{"formula": "As6Ba8O3Sr4", "sg": "P3112", "case": "(0001) face, from the bulk band edges", "xc": "ML-r2SCAN+rVV10", "electron affinity [eV]": 1.5}
{"formula": "CaO", "sg": "P63mc", "case": "(0001) surface, from the bulk band edges", "xc": "ML-hybrid DFT (HSE06)", "electron affinity [eV]": -0.4}
{"formula": "O4SSr", "sg": "Pnma", "case": "(101) face, from the bulk band edges", "xc": "ML-hybrid DFT (HSE06)", "electron affinity [eV]": -0.4}
{"formula": "LiO6RuSr3", "sg": "R-3c", "case": "(10-11) face, from the bulk band edges", "xc": "ML-DFT (r2SCAN)", "electron affinity [eV]": 2.7}
{"formula": "MgO4Ta2", "sg": "Pbcm", "case": "(010) face, from the bulk band edges", "xc": "ML-DFT (r2SCAN)", "electron affinity [eV]": 1.2}
{"formula": "Li6MgO4", "sg": "Cmcm", "case": "(023) face, from the bulk band edges", "xc": "ML-hybrid DFT (HSE06)", "electron affinity [eV]": -0.9}
{"formula": "K2O12SrV4", "sg": "P4/nbm", "case": "(001) face, from the bulk band edges", "xc": "ML-hybrid DFT (HSE06)", "electron affinity [eV]": 2.3}
{"formula": "BaNbO6Pt", "sg": "P312", "case": "(10-11) face, from the bulk band edges", "xc": "ML-DFT (r2SCAN)", "electron affinity [eV]": 5.6}
{"formula": "Ca2GaO6Sb", "sg": "I4/m", "case": "(100) face, from the bulk band edges", "xc": "ML-hybrid DFT (HSE06)", "electron affinity [eV]": 4.2}
{"formula": "Be4SeS3", "sg": "R3m", "case": "(10-116) surface, from the bulk band edges", "xc": "ML-hybrid DFT (HSE06)", "electron affinity [eV]": 3.0}
{"formula": "Al4O8Ti", "sg": "C2/m", "case": "(11-2) face, from the bulk band edges", "xc": "ML-DFT (r2SCAN)", "electron affinity [eV]": 5.2}
{"formula": "AlInMg2O6", "sg": "P21/c", "case": "(010) face, from the bulk band edges", "xc": "ML-DFT (r2SCAN)", "electron affinity [eV]": 3.7}